Approximate values: calculated results with some random noise added.

The approximate r²SCAN result for the segregation energy (from the interior of Si0.25Ge0.75) of interstitial Li at the Ge/Si0.25Ge0.75(001) interface (areal density 1.59 × 10¹⁴ cm⁻²) (remark: the alloy is an ordered stand-in) is 0.06 eV.
Note on Mn in place of Ga or In at the interface of In0.25Ga0.75As on GaAs(001) (1.56×10¹⁴ per cm²): segregation energy (from the interior of GaAs) with approximate r²SCAN is about -0.27 eV.
Applied to interfacial N-site As in the Al0.25Ga0.75N/GaN(0001) heterostructure (areal density 2.85 × 10¹⁴ cm⁻²), approximate r²SCAN gives the segregation energy (from the interior of GaN) as 0.02 eV.
This section concerns Pb in place of Ge or Si at the interface of Ge on Si(111) (1.95×10¹⁴ per cm²), whose segregation energy (from the interior of Si) in approximate HSE is -0.06 eV.
In approximate HSE, the segregation energy (from the interior of Ge) associated with the F interstitial at the interface between Ge and the Si(001) substrate (areal density 1.69 × 10¹⁴ cm⁻²) is -0.09 eV.
If approximate r²SCAN is used for Zn_Ge or Zn_Si at the Ge/Si0.25Ge0.75(001) heterointerface (areal density 1.59 × 10¹⁴ cm⁻²) (remark: the alloy is an ordered stand-in), the resulting segregation energy (from the interior of Si0.25Ge0.75) is about -0.15 eV.
